# Predictions of a model fitted to DFT for real and hypothetical materials

[ML-hybrid DFT (HSE06)] ScYS3 (Pnma), S_{i} center (remark: further charges may be stable): charge-state transition level (0/+1) referenced to the VBM = 0.5 eV